# Properties predicted by machine learning for known or invented materials (not first-principles results)

crystal, symmetry, case, theory, VBM depth below vacuum [eV]
(001)-oriented Cd₃MnBa₈Cl₂₄ surface, I4₁/acd, -, ML-r2SCAN+rVV10, 6.43
BaSrZr2O6, Pmn21, (010) surface, ML-DFT (r2SCAN), 4.98
LiCa4Ga3N6, Im-3m, (100) surface, ML-DFT (r2SCAN), 2.61
(100)-oriented In₃As₂P surface, I4̄m2, -, ML-DFT (r2SCAN), 5.18
(111)-oriented W₂Ni₂CaSr₃O₁₂ surface, Fm3̄m, -, ML-DFT (r2SCAN), 4.59
(010)-oriented Ga₂Ca₃P₄ surface, C2/c, -, ML-r2SCAN+rVV10, 4.08
(100)-oriented NaSbS₂ surface, P1, -, ML-DFT (r2SCAN), 5.31
(112̄)-oriented C₁₈H₆S₃ surface, P2₁, -, ML-r2SCAN+rVV10, 5.37
(100)-oriented C₂SeF₁₃Tl surface, P2₁/c, -, ML-r2SCAN+rVV10, 9.37
(010)-oriented HfCuKS₃ surface, Cmcm, -, ML-r2SCAN+rVV10, 2.01
(001)-oriented SnSr₂O₄ surface, P4₂/ncm, -, ML-DFT (r2SCAN), 4.44
(130)-oriented Ca₉As₂Te₆ surface, Cmcm, -, ML-DFT (r2SCAN), 4.11